Task: estimate the ML-r2SCAN+rVV10 with HSE06 band edges result for a film of cubic LiBr (100) on orthorhombic Sr2In2O5 (100).
Answer: valence offset (film less substrate) -1.63 eV

Task: estimate the ML-r2SCAN+rVV10 with HSE06 band edges result for Cmc21 Zn2PN3(100) on R-3c InBO3(10-11).
Answer: valence offset (film less substrate) 1.94 eV

Q: What does ML-r2SCAN+rVV10 with HSE06 band edges give for a film of zinc-blende ZnTe (110) on zinc-blende ZnTe (100), fit 2?
A: The valence offset (film less substrate) is -0.12 eV.

Task: estimate the ML-r2SCAN+rVV10 with HSE06 band edges result for I4/mmm SrO2(001) on Fmmm Cs2P3(111), fit 2.
Answer: valence offset (film less substrate) -2.65 eV

Q: What does ML-r2SCAN+rVV10 with HSE06 band edges give for a film of half-Heusler TaRuSb (100) on tetragonal LaCuOS (102)?
A: The valence offset (film less substrate) is 0.61 eV.

Q: What does ML-r2SCAN+rVV10 with HSE06 band edges give for a film of hexagonal CdSe (11-20) on rhombohedral InSe (0001)?
A: The valence offset (film less substrate) is -0.29 eV.

Q: What does ML-r2SCAN+rVV10 with HSE06 band edges give for a film of zircon-type GdVO4 (110) on TiO2 (100) (P42/mnm) (remark: 4f levels left out)?
A: The valence offset (film less substrate) is -0.79 eV.

Task: estimate the ML-r2SCAN+rVV10 with HSE06 band edges result for a film of tetragonal MgF2 (100) on antiperovskite Na3OCl (100).
Answer: valence offset (film less substrate) -4.48 eV

Q: What does ML-r2SCAN+rVV10 with HSE06 band edges give for a film of rhombohedral GaF3 (01-12) on rock-salt LiF (100)?
A: The valence offset (film less substrate) is -3.03 eV.

Q: What does ML-r2SCAN+rVV10 with HSE06 band edges give for Pnma Ca3SiO(001) on F-43m CdSe(110)?
A: The valence offset (film less substrate) is 1.87 eV.

Task: estimate the ML-r2SCAN+rVV10 with HSE06 band edges result for a film of hexagonal CdSe (11-20) on rhombohedral In5Cl9 (01-12).
Answer: valence offset (film less substrate) 1.32 eV

Task: estimate the ML-r2SCAN+rVV10 with HSE06 band edges result for a film of monoclinic V2O5 (001) on monoclinic MnPS3 (001).
Answer: valence offset (film less substrate) -1.89 eV

Q: What does ML-r2SCAN+rVV10 with HSE06 band edges give for a film of defect chalcopyrite ZnIn2Te4 (001) on cubic InP (100), fit 2?
A: The valence offset (film less substrate) is 0.02 eV.

Q: What does ML-r2SCAN+rVV10 with HSE06 band edges give for a film of hexagonal BN (0001) on orthorhombic BaPdS2 (010), fit 2?
A: The valence offset (film less substrate) is -2.54 eV.

Q: What does ML-r2SCAN+rVV10 with HSE06 band edges give for a film of rhombohedral CdCN2 (11-20) on cubic InP (110)?
A: The valence offset (film less substrate) is -0.77 eV.

Task: estimate the ML-r2SCAN+rVV10 with HSE06 band edges result for a film of trigonal CaMg2As2 (10-11) on half-Heusler HoNiSb (110) (remark: 4f levels left out).
Answer: valence offset (film less substrate) -0.91 eV